Machine-learning estimates for possibly hypothetical materials (not first-principles results).

## Si(001) covered by NbAu2, with interfacial Ti
ML-r2SCAN with HSE06 band edges results
remark: this method failed a lab check
electron barrier: 0.48 eV

## 3C-SiC(001) covered by Be4B
ML-r2SCAN with HSE06 band edges results
remark: this method failed a lab check
electron barrier: 0.20 eV

## NbH2 on CdTe(110)
ML-r2SCAN with HSE06 band edges results
remark: this method failed a lab check
electron barrier: 0.08 eV

## GaAs(110) covered by Pd5B2
ML-r2SCAN with HSE06 band edges results
remark: this method failed a lab check
electron barrier: 0.68 eV